Estimated by a model fitted to DFT

ML-estimated HSE06 gives Ga on Si's site next to vanadium (V, which isn't a vacancy) on Si's site in 4H-SiC in P63mc a pairing energy ((Ga_{Si}-vanadium_{Si})⁻¹ formed from Ga_{Si}⁻¹ + vanadium_{Si}⁰, energy cost of separating the pair) of 0.13 eV. ML-HSE06 predicts that Ca on Hf's site next to Ni on Hf's site in monoclinic HfO2 in P21/c has a pairing energy (neutral pair from neutral constituents, energy cost of separating the pair) of 1.03 eV. estimated HSE06 predicts that a pair made of the Cl interstitial and a W substitutional on Zr in monoclinic ZrO2 in P21/c has a pairing energy ((W_{Zr}-Cl_{i})⁺¹ formed from W_{Zr}⁺¹ + Cl_{i}⁰, energy cost of separating the pair) of 0.46 eV.